All values below are estimates from a machine-learned model of what the named method would give, not calculations or measurements. Some random noise has been added.

What does ML-HSE06 hybrid DFT give for the interstitial detachment energy (cost of moving the added interstitial far from the cluster, all species neutral) of the Zn interstitial held at the vacancy-centred N2V cluster in diamond cubic elemental silicon? 4.0 eV.
For a film of In(101) on Al-ended LiAlO₂(101) with Si at a coverage of 0.89 ML at the interface (remark: this method failed a lab check: a work of adhesion's change between two substrates), the ML-r2SCAN+rVV10 relaxed work of separation (impurity left on the energetically preferred surface) is about 1.2 J m-2.
For the relaxed separation work for the Pt₃Sn(111)/MgF₂(101) stack with a sheet density of 1.2e15 Cl atoms per cm² between the layers (remark: not checked against measurements), the ML-r2SCAN meta-GGA value is about 0.0 J m-2.
Next is a pair made of a Co interstitial and an O interstitial in Si, where ML-HSE06 hybrid DFT puts the pair binding energy for neutral defects (positive if bound) at 0.4 eV.
For a system consisting of the vacancy-dopant cluster Te4V in diamond-cubic Ge (Fd$\bar{3}$m, #227) after capturing one Mn atom in an interstitial position, the ML-HSE06 hybrid DFT capture energy (drop in energy on adding one neutral interstitial to the neutral cluster) is 1.3 eV.
Applied to the Co(0001)/baddeleyite-structured ZrO₂(001) stack with O impurities at 7.5e14 cm⁻² between the layers (remark: this method failed a lab check: a work of adhesion's change between two substrates), ML-r2SCAN+rVV10 gives the work of separation after relaxation as 1.0 J m-2.
The ML-r2SCAN+rVV10 result for the relaxed work of separation (impurity left on the energetically preferred surface) of Ir(111) on Ti-ended Ti₂AlN(0001) with S at 13.1 atoms per nm² trapped beneath the film (remark: this method has passed no lab check, and failed one on pairs that react) is about 1.2 J m-2.
The ML-HSE06 hybrid DFT functional places the binding energy (positive if they attract) (between neutral defects) for calcium incorporated on the silicon sublattice paired with ruthenium incorporated on the silicon sublattice in zincblende SiGe (#216, ordered alloy phase) at 0.7 eV.
Based on ML-HSE06 hybrid DFT, the Eb for neutral defects (energy cost of separating the pair) for the (Cl_S–P_Zn) defect complex in zinc-blende ZnS is estimated at 1.67 eV.
In this work, the interfacial segregation energy for substitutional Al at the junction of Nb₃Ge (A15) and Ge(111) (remark: an idealized interface) at the ML-r2SCAN meta-GGA level is about -0.7 eV.
The binding energy of the complex (neutral defects, positive if bound) obtained with ML-HSE06 hybrid DFT for La on Ge's site next to Na on Ge's site in diamond-cubic Ge (Fd-3m) is about 2.9 eV.
Next is the Hf interstitial next to the Au interstitial in diamond (C), where ML-HSE06 hybrid DFT puts the pairing energy (positive if bound) for neutral pair from neutral constituents at 3.23 eV.
The ML-HSE06 hybrid DFT data give the complex binding energy (neutral pair from neutral constituents, > 0 is attractive) for an interstitial copper atom complexed with a vacancy on the cerium sublattice in ceria (cerium dioxide) as 5.4 eV.
Note on the defect in diamond cubic Si (Fd-3m) made by adding the Mn interstitial to a single Zn3V defect: trap binding energy (last interstitial only, all species neutral, positive if trapped) with ML-HSE06 hybrid DFT is about 2.4 eV.
[ML-HSE06 hybrid DFT] The pairing energy (isolated defects minus complex) for neutral defects for the vacancy-Ta pair (V(As)–Ta(i)) in zinc-blende boron arsenide is 4.4 eV.
As for a film of Cd(0001) on TiO2-ended BaTiO₃(001) with S at 11.6 atoms per nm² at the interface (remark: not checked against measurements), the relaxed film-substrate work of separation with ML-r2SCAN meta-GGA comes out at 0.1 J m-2.
